| Compound | Space group | Functional | Least unscreened plasma energy over polarisations [eV] |
|---|---|---|---|
| Zn3Cu2Rh12 | C2/c | ML-DFT (r2SCAN) | 2.63 |
| Ce3Cu4Ge4 | Immm | ML-DFT (r2SCAN) | 1.51 |
| Nb5C2 | C2/c | ML-DFT (r2SCAN) | 2.31 |
| CaPt15Bi4 | P4/mmm | ML-DFT (r2SCAN) | 1.86 |
| CuSnS2 | R-3m | ML-DFT (r2SCAN) | 3.62 |
| NaFePd | Cmcm | ML-DFT (r2SCAN) | 1.99 |
| InGaAu | I4mm | ML-DFT (r2SCAN) | 7.42 |
| Y4TiRh5 | P4/mmm | ML-DFT (r2SCAN) | 3.27 |
| Sc2MoC3 | Pbam | ML-DFT (r2SCAN) | 2.24 |
| CoZn2 | Pnnm | ML-DFT (r2SCAN) | 2.42 |
| YCa2Al | R-3m | ML-DFT (r2SCAN) | 1.77 |
| Sr3In | P4/mmm | ML-DFT (r2SCAN) | 2.90 |
| ScCuGa4 | Pmma | ML-DFT (r2SCAN) | 4.15 |
| Zr5GaBa3 | P63/mcm | ML-DFT (r2SCAN) | 1.58 |
| CaIr2SiAs | P4/nmm | ML-DFT (r2SCAN) | 2.67 |
| Ba2MgIn2 | C2/m | ML-DFT (r2SCAN) | 1.81 |
| YAgSc6 | C2/m | ML-DFT (r2SCAN) | 1.50 |
| MgGaMnGe | R3m | ML-DFT (r2SCAN) | 3.26 |
| Li12Al2Zn3Pd10Ru3 | R3 | ML-DFT (r2SCAN) | 2.89 |
| Y8GeSe3S3 | R-3m | ML-DFT (r2SCAN) | 2.20 |
| MoRhPd | I4mm | ML-DFT (r2SCAN) | 4.87 |
| LaCu2Zn | C2/m | ML-DFT (r2SCAN) | 3.18 |
| PY3Ag2 | C2/m | ML-DFT (r2SCAN) | 1.85 |
| Ag3Zn2Al3 | P-1 | ML-DFT (r2SCAN) | 6.43 |